Task: estimate the ML-DFT (r2SCAN) result for Nb3Ge2Pd9PtRh2 (C2/m).
Answer: ωp 2.66 eV

Q: What does ML-DFT (r2SCAN) give for BaMgAgAu3 (Cmmm)?
A: The ωp is 4.59 eV.

Task: estimate the ML-DFT (r2SCAN) result for RhPd6 (Fm-3m).
Answer: ωp 6.16 eV

Q: What does ML-DFT (r2SCAN) give for La8Cu3NiS16 (P2_1/m)?
A: The ωp is 1.04 eV.

Q: What does ML-r2SCAN+rVV10 give for Hf23Hg2Bi2P2N24 (P-1)?
A: The ωp is 3.20 eV.

Task: estimate the ML-DFT (r2SCAN) result for LaRh5 (Imma).
Answer: ωp 4.47 eV

Q: What does ML-r2SCAN+rVV10, from the Fermi surface give for Nd2BiS2 (I4/mmm)?
A: The mean plasma frequency is 4.80 eV.

Task: estimate the ML-DFT (r2SCAN) result for SrY3Cr4Si4 (P4mm).
Answer: ωp 1.77 eV

Task: estimate the ML-r2SCAN+rVV10 result for CaY5Te6 (C2/m).
Answer: ωp 4.11 eV

Q: What does ML-DFT (r2SCAN) give for Yb6TiVSn12 (Cmcm)?
A: The ωp is 2.13 eV.

Q: What does ML-DFT (r2SCAN) give for Sc6InGa5 (Immm)?
A: The ωp is 3.33 eV.

Task: estimate the ML-DFT (r2SCAN) result for CuAg2 (I4/mmm).
Answer: ωp 8.76 eV